{"formula": "Ti₂In₅ on top of GaAs(110)", "xc": "ML-r2SCAN with HSE06 band edges", "remark": "this method failed a lab check", "electron Schottky barrier [eV]": 0.61}
{"formula": "C₄₉-TiSi₂ on top of AlN(101̄0)", "xc": "ML-r2SCAN with HSE06 band edges", "remark": "this method failed a lab check", "electron Schottky barrier [eV]": 2.31}
{"formula": "Lu₅Si₃ on top of c-BN(001)", "xc": "ML-r2SCAN with HSE06 band edges", "remark": "this method failed a lab check", "electron Schottky barrier [eV]": 3.21}
{"formula": "La3In on AlN(0001)", "xc": "ML-r2SCAN with HSE06 band edges", "remark": "this method failed a lab check", "electron Schottky barrier [eV]": 2.36}
{"formula": "NiZn on top of GaN(0001̄)", "xc": "ML-r2SCAN with HSE06 band edges", "remark": "this method failed a lab check", "electron Schottky barrier [eV]": 1.50}
{"formula": "Rh₂Sb on top of Ga₂AsSb(001)", "xc": "ML-r2SCAN with HSE06 band edges", "remark": "this method failed a lab check", "electron Schottky barrier [eV]": 0.21}
{"formula": "La₂Ni₃ on top of BeTe(110)", "xc": "ML-r2SCAN with HSE06 band edges", "remark": "this method failed a lab check", "electron Schottky barrier [eV]": 1.21}
{"formula": "PtSn₂ on top of GaAs(001)", "xc": "ML-r2SCAN with HSE06 band edges", "remark": "this method failed a lab check", "electron Schottky barrier [eV]": 0.75}
{"formula": "TiCr₂ on top of ZnO(0001̄)", "xc": "ML-r2SCAN with HSE06 band edges", "remark": "this method failed a lab check", "electron Schottky barrier [eV]": 0.18}
{"formula": "TaC on top of GaN(0001̄)", "xc": "ML-r2SCAN with HSE06 band edges", "remark": "this method failed a lab check", "electron Schottky barrier [eV]": 0.84}
{"formula": "RhPb on top of 3C-SiC(001)", "xc": "ML-r2SCAN with HSE06 band edges", "remark": "this method failed a lab check", "electron Schottky barrier [eV]": 0.76}
{"formula": "Ti₃Cu₄ on top of O-terminated diamond(110)", "xc": "ML-r2SCAN with HSE06 band edges", "remark": "this method failed a lab check", "electron Schottky barrier [eV]": 3.08}